Sample: LiTlCu4. Known ML-estimated Debye temperature: 280 K. So the ML-estimated Debye temperature Θ_D of CaAgOF is 300 kelvin.